compound & method & remark & n-type SBH [eV] \\
\hline
Ti$_3$O(0001)/SrHfO$_3$(001) interface & ML-r2SCAN+rVV10 with HSE06 band edges & this method failed a lab check & 1.0 \\
Pbcn W2C(010) on R3m KNO3(11-20) & ML-r2SCAN+rVV10 with HSE06 band edges & this method failed a lab check & 1.4 \\
P-62m TaN(10-10) on I4/mmm Sr3Ti2O7(001) & ML-r2SCAN+rVV10 with HSE06 band edges & this method failed a lab check & 0.0 \\
Nb$_5$Si$_3$(110)/TaVO$_5$(100) interface & ML-r2SCAN+rVV10 with HSE06 band edges & this method failed a lab check & 0.0 \\